Formula	Space group	System	Method	Remark	Result
PtSi64	R-3m	interstitial Na	an ML model of the study of a defect (r2SCAN, against HSE06's band edges)	further charges may be stable	defect's formation energy in mid-gap, under the growth that favours it 1.5 eV
ZnAuF$_{3}$	P2$_{1}$/m	missing Zn atom ($\mathrm{v_{Zn}}$), in the growth limit that most favours this defect	ML-r2SCAN with HSE06 band edges	further charges may be stable	formation energy with Fermi level in mid gap 0.1 eV